# ML estimates for possibly hypothetical materials (not calculations)

When hexagonal VB₂(101̄1)/trigonal CaIr₂P₂(0001) is calculated with ML-r2SCAN+rVV10 (remark: this method failed a lab check), the work of separation per unit area is 2.55 J/m^2.
When orthorhombic PtGe₂(010)/tetragonal MgF₂(110) is calculated with ML-r2SCAN+rVV10 (remark: this method failed a lab check), the work of separation per unit area is 0.42 J/m^2.
We ran ML-r2SCAN+rVV10 on emplectite BiCuS₂(001)/orthorhombic Ag₂GeS₃(010) (remark: this method failed a lab check) and found that its work of separation per unit area is 0.55 J/m^2.
We ran ML-r2SCAN+rVV10 on P42/mnm TiO2(100) on R-3m RbLuS2(0001) (remark: this method failed a lab check) and found that its work of separation per unit area is 0.42 J/m^2.
We ran ML-r2SCAN+rVV10 on tetragonal NiSi₃P₄(100)/cubic Ge(100) (remark: this method failed a lab check) and found that its work of separation per unit area is 1.62 J/m^2.
When Fd-3m LaPt2(111) on Fm-3m Au(111) is calculated with ML-r2SCAN+rVV10 (remark: this method failed a lab check), the work of separation per unit area is 2.84 J/m^2.
We ran ML-r2SCAN+rVV10 on rhombohedral GaF₃(011̄2)/corundum-type Mg₄Nb₂O₉(0001) (remark: this method failed a lab check) and found that its work of separation per unit area is 0.41 J/m^2.
When P-43m Cu3TaS4(110) on Ia-3 In2O3(110) is calculated with ML-r2SCAN+rVV10 (remark: this method failed a lab check), the work of separation per unit area is 1.10 J/m^2.
We ran ML-r2SCAN+rVV10 on tetragonal SrWO₄(101)/cubic BaZrO₃(110) (remark: this method failed a lab check) and found that its work of separation per unit area is 0.95 J/m^2.
We ran ML-r2SCAN+rVV10 on P-62m TaN(11-20) on Pnma YAlO3(110) (remark: this method failed a lab check) and found that its work of separation per unit area is 1.62 J/m^2.
We ran ML-r2SCAN+rVV10 on P63mc MoN(10-10) on C2/c Ta2O5(100) (remark: this method failed a lab check) and found that its work of separation per unit area is 2.20 J/m^2.
We ran ML-r2SCAN+rVV10 on P6/mmm TaB2(10-12) on R-3c CaCO3(10-14) (remark: this method failed a lab check) and found that its work of separation per unit area is 1.24 J/m^2.
We ran ML-r2SCAN+rVV10 on Cmcm ZrTe5(010) on P-4m2 AlInP2(100) [zincblende (110)], fit 3 (remark: this method failed a lab check) and found that its work of separation per unit area is 0.23 J/m^2.
We ran ML-r2SCAN+rVV10 on hexagonal Hf₂S(101̄2)/cubic YZn(100) (remark: this method failed a lab check) and found that its work of separation per unit area is 3.04 J/m^2.
We ran ML-r2SCAN+rVV10 on cubic HfO₂(110)/tetragonal CoPt(001) (remark: this method failed a lab check) and found that its work of separation per unit area is 2.14 J/m^2.
When fcc Pt(111)/tetragonal LaCuOS(001) is calculated with ML-r2SCAN+rVV10 (remark: this method failed a lab check), the work of separation per unit area is 2.17 J/m^2.
We ran ML-r2SCAN+rVV10 on Fm-3m LiF(100) on I4/mmm OsAl2(101), fit 2 (remark: this method failed a lab check) and found that its work of separation per unit area is 0.55 J/m^2.
When hcp Os(0001)/α-CdP₂(110) is calculated with ML-r2SCAN+rVV10 (remark: this method failed a lab check), the work of separation per unit area is 2.40 J/m^2.
We ran ML-r2SCAN+rVV10 on C15 HfMo₂(110)/cubic NdB₆(111), coincidence cell 2 (remark: this method failed a lab check) and found that its work of separation per unit area is 3.46 J/m^2.
We ran ML-r2SCAN+rVV10 on L12 NbRh₃(100)/hexagonal CuS(0001) (remark: this method failed a lab check) and found that its work of separation per unit area is 3.43 J/m^2.
When α-NdB₃O₆(101̄)/tetragonal TiAl₃(001) is calculated with ML-r2SCAN+rVV10 (remark: this method failed a lab check), the work of separation per unit area is 0.96 J/m^2.
We ran ML-r2SCAN+rVV10 on I4/mmm Pt2Si(101) on Pm-3m TiCo(110) (remark: this method failed a lab check) and found that its work of separation per unit area is 3.56 J/m^2.
When I4/mmm Mn3Ga(001) on P63/mmc Ru(10-11), fit 2 is calculated with ML-r2SCAN+rVV10 (remark: this method failed a lab check), the work of separation per unit area is 5.43 J/m^2.
We ran ML-r2SCAN+rVV10 on P42/mnm MgF2(100) on I4/mmm Ca4Sb2O(001) (remark: this method failed a lab check) and found that its work of separation per unit area is 0.57 J/m^2.
We ran ML-r2SCAN+rVV10 on TiSi₂(021) (Cmcm)/orthorhombic Cu₂GeTe₃(010) (remark: this method failed a lab check) and found that its work of separation per unit area is 1.01 J/m^2.
When Ibam SiSe2(010) on R-3c TeO3(01-12), fit 2 is calculated with ML-r2SCAN+rVV10 (remark: this method failed a lab check), the work of separation per unit area is 0.71 J/m^2.
When rock-salt CdO(100)/tetragonal BaTiO₃(100) is calculated with ML-r2SCAN+rVV10 (remark: this method failed a lab check), the work of separation per unit area is 1.72 J/m^2.
We ran ML-r2SCAN+rVV10 on cubic PdCu₃(110)/D022 NbGa₃(101) (remark: this method failed a lab check) and found that its work of separation per unit area is 3.61 J/m^2.
We ran ML-r2SCAN+rVV10 on tetragonal ZrAl₃(001)/L12 Ni₃Si(110), coincidence cell 2 (remark: this method failed a lab check) and found that its work of separation per unit area is 4.66 J/m^2.
We ran ML-r2SCAN+rVV10 on cubic PbS(111)/cubic SrTl(110) (remark: this method failed a lab check) and found that its work of separation per unit area is 1.16 J/m^2.
We ran ML-r2SCAN+rVV10 on fcc Al(100)/orthorhombic Si₂N₂O(100) (remark: this method failed a lab check) and found that its work of separation per unit area is 2.56 J/m^2.
When Pm-3m TiTc(111) on P63/mmc BN(0001) is calculated with ML-r2SCAN+rVV10 (remark: this method failed a lab check), the work of separation per unit area is 0.71 J/m^2.